## VRh3 on Ga2AsSb(001)
ML-r2SCAN meta-GGA results
interfacial energy σ: 0.36 J m⁻²

## rhombohedral KDyTe2 (R-3m, #166), (10-14) slab
ML-r2SCAN meta-GGA results
remark: 4f levels left out
valence band maximum below the vacuum level: 4.80 eV

## amorphous GeSrO3 on 4H-SiC
ML-r2SCAN with hybrid band edges results
remark: a learned potential made the glass; this method failed a lab check
conduction band offset (GeSrO3 minus 4H-SiC): 0.07 eV

## CoAl(110) on Zr-ended SrZrO3(101) (orthorhombic perovskite structure)
ML-r2SCAN+rVV10 with HSE06 band edges results
n-SBH: 2.04 eV

## P63/mmc Zr2N2S(0001) on I-42d CuAlS2(101)
ML-r2SCAN+rVV10 with HSE06 band edges results
ΔE_v (Zr2N2S relative to CuAlS2): -0.33 eV

## monoclinic Cd3MnFe7GaS16 (C2, #5)
ML-r2SCAN+rVV10 results
compression modulus: 42.4 GPa

## MgSn(LaO3)2 (R-3), (0001) surface, from the bulk band edges
ML-HSE06 hybrid DFT results
valence band maximum below the vacuum level: 5.19 eV

## trigonal CsSb(PO4)2 (P-3, #147), C replacing Sb
ML-HSE06 hybrid DFT results
remark: further charges may be stable
trap level E_t − E_v (0/1−): 1.49 eV

## BaPtSi (P21/c), (011) surface
ML-r2SCAN meta-GGA results
work function Φ: 2.28 eV

## β-TeO3(01-12) grown on KHF2(01-12) [R-3m]
ML-r2SCAN+rVV10 with HSE06 band edges results
ΔE_v (TeO3 relative to KHF2): -0.22 eV

## orthorhombic CoScZrO5 (Pbca, #61), O vacancy migration, ion charge: -2, path: the easiest
ML-r2SCAN on a learned potential's paths results
migration barrier: 0.73 eV

## Zn(0001)/AlF3(10−10) stack
ML-r2SCAN+rVV10 results
remark: this method failed a lab check
work of separation (WoS): 0.19 J m⁻²